Estimates, from a fitted model

# ML-estimated volume per atom V₀ [Å³]; ML-estimated melting point [kelvins]; ML-estimated ΔH_f [eV/atom]
CuAg₂O₂ | 13.79 1105 -0.41
Zr₀.₉Mg₀.₁Fe₂ | 14.73 1783 -0.23
Gd3Si3Br2 | 24.1 1587 -1.26
Mg5TiCr14HO28 | 10.13 2300 -2.58
H2PNCl2 | 17.57 321 -0.52
C₅H₅TeClNO₄ | 12.30 445 -0.43
V₂Ca₄Se₆O₂₁ | 14.02 1077 -1.94
Sr3PbCoO6 | 14.24 1677 -2.28